Predictions of a model fitted to DFT for real and hypothetical materials

With ML-r²SCAN, we obtain for the (101) surface plane of Au2Pd9Nb [P4/mmm] a specific surface energy of 1.73 J m-2.
Calculations on a HfTi electrode on a-SiO2 with ML-r²SCAN (remark: a learned potential made the glass; this method failed a lab check) yield an eWF of 3.70 eV.
Calculations on a-Si0.54Zr0.22K0.16Al0.08Ox with ML-r²SCAN (remark: a learned potential made the glass) yield a total dielectric constant (electronic + ionic) of 7.26.
With ML-r2SCAN+rVV10, we obtain for cubic LaN(100)/monoclinic PrNbO4(110) (remark: this method failed a lab check) a work of separation (WoS) of 1.14 J m-2.
With ML-r²SCAN, we obtain for Al2Ba3O6 [C2/c] (temperature: 300) an isotropic average of the lattice thermal conductivity tensor at 300 K without isotopic disorder (phonon Boltzmann equation, r2SCAN meta-GGA) of 1.47 W/mK.
With ML-HSE06, we obtain for the (110) surface plane of Li2C2O4 [P2_1/c] (from the bulk band edges) an E_vac − E_VBM of 7.95 eV.
With ML-r²SCAN, we obtain for Rh2Sb in contact with GaP(110) an interfacial energy γ of 0.34 J m-2.
Calculations on Ca8PbSi7F48 [R-3] with ML-r²SCAN yield a ΔH_f of -3.69 eV/atom.
With ML-r²SCAN, we obtain for In2Cd3Te6 [C2] an electronic contribution to the dielectric constant from r2SCAN of 8.1.
Calculations on SnNiInSc4Y4 [P1] with ML-r²SCAN yield a ΔH_f of -0.39 eV/atom.
With ML-r2SCAN with HSE06 band edges, we obtain for a Nd-for-Mg substitution (NdMg) in BeMgSi2N4 [I-4] (remark: further charges may be stable; 4f levels left out) a donor level (0/+1) above E_v of 4.49 eV.
Calculations on amorphous Si64B26P10 oxide with ML-r2SCAN+rVV10 (remark: a learned potential made the glass) yield a Young's modulus (Y) of 50.4 GPa.
Calculations on Ir4Pd3As12 [C2/m] with ML-r2SCAN+rVV10 yield a predicted band gap of 0.00 eV.
With ML-r²SCAN, we obtain for a-Si0.64Ti0.26Al0.1Ox (remark: a learned potential made the glass) a form. energy of -2.96 eV/atom.
With ML-r²SCAN, we obtain for the (10-14) surface plane of Ca3GeO [R-3m] a specific surface energy of 0.90 J m-2.
Calculations on the (201) surface plane of V5Sr2O9 [P4/mmm] with ML-r2SCAN+rVV10 yield an electron work function of 3.04 eV.
With ML-HSE06 with spin–orbit coupling, we obtain for the SiGe (Ge content 68.75%)–InGaAs (In content 18.75%) heterointerface, coherently strained to (110)-oriented GaAs (remark: this method failed a lab check) a valence band offset (first layer relative to the second layer) of 0.27 eV.
With ML-r2SCAN and r2SCAN+rVV10, we obtain for Hg2InGe2TeS2 [P1] a static dielectric constant ε_0 of 19.2.
With ML-r2SCAN+rVV10, we obtain for TaSnGaS5 [P-3] a Drude plasma energy ħΩ_p of 0.98 eV.
With ML-r2SCAN+rVV10, we obtain for Be(0001) in contact with MoC(10−10) (tungsten carbide structure) (remark: this method failed a lab check) an interfacial cleavage energy of 3.92 J m-2.
With ML-r2SCAN+rVV10, we obtain for P63/mmc Ta2GaC(0001) on Pnnm PtO2(010) (remark: this method failed a lab check) a work of separation (WoS) of 6.24 J m-2.
Calculations on the (100) surface of Ca11AlP9 [P21/m] (from the bulk band edges) with ML-r²SCAN yield an E_vac − E_VBM of 3.76 eV.
Calculations on Hg2SrNaSb2 [Fmmm] with ML-r²SCAN yield a predicted band gap of 0.00 eV.
Calculations on cubic NbIr3(111)/cubic LaCd(111) with ML-r2SCAN+rVV10 (remark: this method failed a lab check) yield a work of separation (WoS) of 3.28 J m-2.